Calculated results with some random noise added

formula, space group, case, theory, remark, result
diamond, -, Be on C's site next to Si on C's site, approximate HSE06, -, -1/-2 level relative to the VBM 4.9 eV
monoclinic HfO2, P21/c, nearest-neighbour pair of Mg occupying one Hf site and a single Ba atom replacing Hf, approximate HSE06, the host may rearrange around Ba_Hf–Mg_Hf(-2), -2/-4 transition level relative to the CBM (downward) 3.15 eV
InGaZnO4, -, "Be_i carrying total charge +2, ordered crystalline", approximate r2SCAN, -, energy barrier for diffusion (excluding formation) (along [0 1 0]) 0.6 eV
wurtzite GaN, P63mc, As_N-Si_Ga pair, approximate HSE06, -, stabilization energy of the pair in As_N(0) + Si_Ga(+1) → As_N–Si_Ga(+1) -0.41 eV
bcc Mo, -, diffusing N interstitials, approximate r2SCAN, -, hopping barrier for long-range diffusion (in all three dimensions) 0.74 eV
zinc-blende GaAs, -, Si_As-Zn_Ga pair, approximate HSE06, -, association energy for Si_As(-1) + Zn_Ga(-1) + 2 h⁺ → Si_As–Zn_Ga(0) 0.03 eV
β-Si3N4, P63/m, C at a N site beside C in place of one N atom, approximate HSE06, -, stabilization energy of the pair in C_N(0) + C_N(0) → C_N–C_N(0) 2.54 eV
"Hf0.5Zr0.5O2 in hafnia's polar orthorhombic form, with Hf and Zr in alternate (001) planes", -, "extra, interstitial H atom paired with a H atom at an interstitial site", approximate HSE06, -, binding energy of the -2 complex 0.57 eV
silicon, -, Bi_Si substitution next to a Si vacancy, approximate HSE06, at or just beyond a band edge in HSE06, +2/+1 thermodynamic level below the CBM 1.87 eV
cubic Sc2O3, Ia-3, Al on Sc's site next to N on O's site, approximate HSE06, -, pair binding energy (Al_Sc(0) + N_O(+4) → Al_Sc–N_O(+4)) 0.89 eV
wurtzite BeO, P63mc, vacant O site and the Be monovacancy side by side, approximate HSE06, v_Be–v_O(-4) is lower with its parts further apart; v_Be–v_O(-4) may not be converged; some electrons of v_O(-4) may be the host's own; v_O(-4) has rearranged away from the named sites; v_O(-4) may not be converged; the host may rearrange around v_O(-4), pair binding energy for a Fermi level at the conduction band's bottom -3.17 eV
monoclinic ZrO2, -, N_O-Ti_Zr complex, approximate HSE06, -, ε(+3/+2) referenced to the valence band edge 2.18 eV
4H-SiC, P63mc, B on the C sublattice as a nearest neighbour of Cl at a site normally held by C, approximate HSE06, -, (+1/0) level measured from the valence band maximum 2.81 eV
CdTe, -, "interstitial In carrying total charge +3, zinc-blende", approximate HSE06, "In r2SCAN a form with the displaced host atom further from the guest, or the host further rearranged, lies up to 0.6 eV below the lowest compact form", migration enthalpy (in all three dimensions) 1.18 eV
α-Al2O3, R-3c, Ca on the Al sublattice paired with the Zn-on-Al substitution at nearest-neighbour distance, approximate HSE06, the host may rearrange around Ca_Al–Zn_Al(+1), +1/0 level below the conduction band minimum 7.46 eV
In2O3, Ia-3, "Ca in interstitial configuration in charge state +2, bixbyite", approximate HSE06, -, diffusion barrier (in all three dimensions) 1.54 eV